Q: What does ML-r²SCAN give for rhombohedral AcMgPO in R-3m?
A: The formation energy is -2.3 eV/atom.

Task: estimate the ML-r²SCAN result for tetragonal MgHf2Pt2 intermetallic in P4/mbm.
Answer: formation energy -0.9 eV/atom

Q: What does ML-r²SCAN give for Hf2Ni5Cu2 in C2/m?
A: The formation energy is -0.3 eV/atom.

Task: estimate the ML-r²SCAN result for hexagonal WVOC in P6_3mc.
Answer: formation energy -0.9 eV/atom

Task: estimate the ML-r²SCAN+rVV10 result for monoclinic scandium gallium sulfide ScGa3S6 in P2/m.
Answer: formation energy -1.1 eV/atom

Task: estimate the ML-r²SCAN result for tetragonal Sr4PtPd intermetallic in P4/mmm.
Answer: formation energy -0.6 eV/atom

Task: estimate the ML-r²SCAN+rVV10 result for rhombohedral MgZr2Pt3Au intermetallic in R-3m.
Answer: formation energy -0.9 eV/atom

Q: What does ML-r²SCAN give for tetragonal magnesium zinc germanide MgZn6Ge2 in P4/mmm?
A: The formation energy is 0.1 eV/atom.